Surrogate-model predictions

{"formula": "Ti(0001)/BaSe(100) interface", "xc": "ML-predicted r2SCAN+rVV10", "remark": "this method failed a lab check: work of separation", "work of interfacial separation [J/m^2]": 1.22}